Please note that all values here are machine-learned estimates of the indicated method's results, not actual calculations or measurements. Some random noise has been added.

For a system consisting of an Ag–Ba defect pair (Ag_{i}–Ba_{Si}) in zinc-blende SiGe (ordered mixed crystal), the ML-predicted hybrid DFT (HSE06) binding energy (positive if they attract) (between neutral defects) is about 2.7 eV.
Within the ML-predicted hybrid DFT (HSE06) approximation, the binding energy (neutral pair from neutral constituents, > 0 is attractive) for Cr on Si's site next to N on Si's site in zinc-blende SiGe (F-43m, an ordered alloy) takes the value about 1.42 eV.
The predicted pairing energy (positive if bound) for neutral pair from neutral constituents for a substitutional Mg atom paired with a substitutional Y atom in diamond cubic Si (No. 227), using ML-predicted hybrid DFT (HSE06), is 2.5 eV.
For the pair binding energy (positive means attraction) for neutral defects of Ni on Si's site next to interstitial Nb in zinc-blende SiGe (F-43m, an ordered alloy), ML-predicted hybrid DFT (HSE06) yields about 2.41 eV.
For the total neutral-cluster binding energy of the dopant-decorated vacancy GaAs3V in diamond-cubic germanium (Fd$\bar{3}$m), ML-predicted hybrid DFT (HSE06) yields 5.05 eV.
Turning to S at a substitutional site next to Ni at a substitutional site (S(Ge)–Ni(Ge)) in Ge (germanium), the ML-predicted hybrid DFT (HSE06) binding energy E_b for neutral pair from neutral constituents (energy cost of separating the pair) amounts to 2.3 eV.
The entry for a substitutional Ta atom adjacent to Fe in an interstitial position (Ta_{Si}–Fe_{i}) in diamond cubic Si (Fd-3m) records the ML-predicted hybrid DFT (HSE06) binding energy (positive if they attract) (between neutral defects) as 1.8 eV.
The ML-predicted hybrid DFT (HSE06) number for the E_bind (neutral pair from neutral constituents, positive means attraction) of a Pd–Li defect pair (Pd_{i}–Li_{i}) in zincblende Si0.5Ge0.5 (F-43m, No. 216, an ordered alloy) is 1.2 eV.
Q: What is the ML-predicted hybrid DFT (HSE06) binding energy Eb (neutral defects, energy cost of separating the pair) for Y on Ge's site next to interstitial Sc in zinc-blende SiGe (F-43m, an ordered alloy)? A: 2.30 eV.
ML-predicted hybrid DFT (HSE06) binding energy of the complex (energy released on pairing) for neutral defects for tungsten at an interstitial site adjacent to a substitutional sulfur impurity at the germanium site in zinc-blende Si<sub>0.5</sub>Ge<sub>0.5</sub> (F-43m, alloy with ordered site occupancy): 0.9 eV.
